Machine-learning estimates, not calculations

- PtS (101) [P4_2/mmc] deposited on Ag2O3 (010) [Fdd2]: ML-predicted r2SCAN+rVV10 work of separation (WoS) 2.19 J m⁻²
- Fe (110) [Im-3m] deposited on NiB (111) [Cmcm]: ML-predicted r2SCAN+rVV10 work of separation (WoS) 4.64 J m⁻²